Values estimated by a neural network for real and hypothetical materials (not first-principles results)

## Sr0.5Ca0.5ZrO3/CaSnO3 on LaLuO3(001)
an ML model of a dielectric-dependent hybrid+SOC results
remark: this method failed a lab check
electron barrier from the first layer into the second: -1.89 eV

## LaSc₀.₇₅In₀.₂₅O₃/KTa₀.₂₅Nb₀.₇₅O₃ heterostructure, coherently strained to (001)-oriented NaTaO₃
an ML model of a dielectric-dependent hybrid+SOC results
remark: this method failed a lab check
electron barrier from the first layer into the second: -3.61 eV